Machine-learning estimates, not calculations

MoO2(010) [P2_1/c] with a TaP(101) [I4_1md] overlayer | estimated r2SCAN+rVV10 | work of separation: 2.22 J/m²